Estimates for ideal, clean interfaces

ML-r2SCAN+rVV10 run on Cu(100) on a Zr2Ni(110) substrate finished: work of separation W_sep = 3.41 J m⁻²
ML-r2SCAN+rVV10 run on Rh2P(111) on a KBr(100) substrate (remark: this method failed a lab check: work of separation) finished: work of separation W_sep = 0.52 J m⁻²
ML-r2SCAN+rVV10 run on P4/mmm FeNi(001) on Pnma Ni3B(010) finished: work of separation W_sep = 4.92 J m⁻²
ML-r2SCAN+rVV10 run on Im-3m Ta(100) on R-3m KYS2(10-14) (remark: this method failed a lab check: work of separation) finished: work of separation W_sep = 1.22 J m⁻²
ML-r2SCAN+rVV10 run on Pt(100) on a ZnF2(101) substrate (remark: this method failed a lab check: work of separation) finished: work of separation W_sep = 0.75 J m⁻²
ML-r2SCAN+rVV10 run on rhombohedral oxyfluoride-structured YOF(0001)/CuZn(110) interface (remark: this method failed a lab check: a work of adhesion's change between two substrates) finished: work of separation W_sep = 0.38 J m⁻²
ML-r2SCAN+rVV10 run on R32 Ni3S2(21-31) on P63/mmc BN(0001) (remark: this method failed a lab check: work of separation) finished: work of separation W_sep = 0.29 J m⁻²
ML-r2SCAN+rVV10 run on Ru2Si(100) on a PdSi(101) substrate finished: work of separation W_sep = 3.89 J m⁻²
ML-r2SCAN+rVV10 run on C2/c Cu6Sn5(100) on Pm-3m LaSn3(100) finished: work of separation W_sep = 1.52 J m⁻²
ML-r2SCAN+rVV10 run on Ta(110) on CoSi2(111) (fluorite structure) (remark: this method has passed no lab check, and failed one on pairs that react) finished: work of separation W_sep = 4.37 J m⁻²
ML-r2SCAN+rVV10 run on PbS(100) on a rhombohedral InSe(0001) substrate finished: work of separation W_sep = 0.29 J m⁻²
ML-r2SCAN+rVV10 run on V(100) on a Ni2In3(01-11) substrate finished: work of separation W_sep = 3.62 J m⁻²
ML-r2SCAN+rVV10 run on BaSb2O6(11-20) on a K2PtS2(011) substrate finished: work of separation W_sep = 0.66 J m⁻²
ML-r2SCAN+rVV10 run on Imm2 Cu2GeTe3(121) on P63/mmc Lu(10-10) finished: work of separation W_sep = 2.86 J m⁻²
ML-r2SCAN+rVV10 run on Pm-3m TbHg(100) on Cmcm TiSi2(021) finished: work of separation W_sep = 3.03 J m⁻²
ML-r2SCAN+rVV10 run on Pm-3m RuAl(100) on P6/mmm LaGa2(0001) finished: work of separation W_sep = 4.88 J m⁻²
ML-r2SCAN+rVV10 run on ferroelectric orthorhombic ZrO2(100) on a TcP3(100) substrate finished: work of separation W_sep = 1.13 J m⁻²
ML-r2SCAN+rVV10 run on SrMg(100) on a Cu3Al(001) substrate finished: work of separation W_sep = 2.31 J m⁻²
ML-r2SCAN+rVV10 run on Fm-3m Al(100) on P63/mmc VP(10-10) finished: work of separation W_sep = 2.09 J m⁻²
ML-r2SCAN+rVV10 run on TiN(100) on a K2O(111) substrate (remark: this method failed a lab check: work of separation) finished: work of separation W_sep = 0.33 J m⁻²
ML-r2SCAN+rVV10 run on TaSi2(0001) on a NaInSe2(01-12) substrate (remark: this method failed a lab check: work of separation) finished: work of separation W_sep = 1.01 J m⁻²
ML-r2SCAN+rVV10 run on AcH2(110) on a ZnCr2O4(110) substrate (remark: this method failed a lab check: work of separation) finished: work of separation W_sep = 2.55 J m⁻²
ML-r2SCAN+rVV10 run on PtAs2(110) on a TiS3(001) substrate finished: work of separation W_sep = 0.48 J m⁻²
ML-r2SCAN+rVV10 run on NbRh3(110) on a Nb3Te(110) substrate finished: work of separation W_sep = 6.26 J m⁻²
ML-r2SCAN+rVV10 run on YRh2(100) on a LaRh2(100) substrate finished: work of separation W_sep = 4.28 J m⁻²
ML-r2SCAN+rVV10 run on Fd-3m MgIn2S4(100) on F-43m BeS(100) finished: work of separation W_sep = 0.87 J m⁻²
ML-r2SCAN+rVV10 run on HoTe(100) on a MnO2(100) substrate (remark: this method failed a lab check: work of separation) finished: work of separation W_sep = 2.39 J m⁻²
ML-r2SCAN+rVV10 run on MoN(11-20) on a MoP(0001) substrate finished: work of separation W_sep = 4.89 J m⁻²
ML-r2SCAN+rVV10 run on I-42d CdSnP2(101) on P42/mnm TiO2(110) finished: work of separation W_sep = 0.56 J m⁻²
ML-r2SCAN+rVV10 run on ZnSe(110) on a Se(10-10) substrate finished: work of separation W_sep = 0.21 J m⁻²
ML-r2SCAN+rVV10 run on Er(0001) on a Rb2TeCl6(111) substrate (remark: this method failed a lab check: work of separation) finished: work of separation W_sep = 2.33 J m⁻²
ML-r2SCAN+rVV10 run on Pm-3n Mo3Ga(100) on P4/mbm Nb3Si2(100) finished: work of separation W_sep = 4.64 J m⁻²